# Properties predicted by machine learning for materials that may not exist

Calculations on FeMnGe [P-62m, hexagonal] with ML-r2SCAN meta-GGA yield a ħω_p,min of 2.99 eV.